Calculated results with some random noise added

1. polar orthorhombic HfO2, 1NN complex of the Sr_Hf substitutional defect with F on the O sublattice: approximate HSE06 binding energy at E_F = mid-gap 0.78 eV